Estimates for ideal, clean interfaces

Compound	Theory	Remark	Ideal work of separation [J/m2]
film of Mg (0001) on tetragonal zirconia-type HfO2 (101)	ML-estimated r2SCAN+rVV10	this method failed a lab check: a work of adhesion's change between two substrates	0.64
film of Co (0001) on Y2Si2O7 (111)	ML-estimated r2SCAN+rVV10	this method failed a lab check: a work of adhesion's change between two substrates	0.89
tetragonal YB4 (100)/cubic LaPb3 (100) interface	ML-estimated r2SCAN+rVV10	-	1.84
cubic Fe (100)/trigonal Ge2As2Te5 (0001) interface	ML-estimated r2SCAN+rVV10	this method failed a lab check: work of separation	2.08
orthorhombic SrSn (010)/hexagonal AcCl3 (10-10) interface	ML-estimated r2SCAN+rVV10	this method failed a lab check: work of separation	0.36
cubic YPt3 (100)/monoclinic ZrTe3 (001) interface	ML-estimated r2SCAN+rVV10	-	1.67
tetragonal NbIr (101)/trigonal Nd2O2Se (01-11) interface	ML-estimated r2SCAN+rVV10	this method failed a lab check: work of separation	1.63
cubic Tl2PtCl6 (100)/cubic CaO (100) interface	ML-estimated r2SCAN+rVV10	-	0.36
orthorhombic ScAlN2 (100) [wurtzite (11-20)]/rhombohedral B6P (0001) interface	ML-estimated r2SCAN+rVV10	-	3.87
P4/mbm Nb3B2(100) on P-62m Pd2Ge(10-10)	ML-estimated r2SCAN+rVV10	-	3.6
P63/mmc La(0001) on P6/mmm LaCu2(0001)	ML-estimated r2SCAN+rVV10	-	2.61
Pnma Nd2S3(101) on Fm-3m PbF2(110)	ML-estimated r2SCAN+rVV10	-	0.85